* Bi7B3 in P63mc: ML-r2SCAN average sound speed v_avg 1.4 km/s
* yttrium gallium bromide (Y4Ga4Br5) in C2/m, No. 12: ML-r2SCAN+rVV10 average sound speed v_avg 2.3 km/s
* Sr6Ca6BiP3Au2 in C2/m: ML-r2SCAN average sound speed v_avg 2.3 km/s
* ScAl(BO3)2 in P6322: ML-r2SCAN average sound speed v_avg 6.2 km/s
* Zr6Ge2O in P4/mnc, No. 128: ML-r2SCAN+U average sound speed v_avg 3.1 km/s
* SrCa3HoIn3Au in Cm, No. 8: ML-r2SCAN average sound speed v_avg 2.2 km/s
* barium iridium gallium silicide (BaIr2GaSi) in P4/nmm, No. 129: ML-r2SCAN average sound speed v_avg 2.5 km/s
* Ba2Zr4Ga13Ir intermetallic in P-31m, No. 162: ML-r2SCAN average sound speed v_avg 3.0 km/s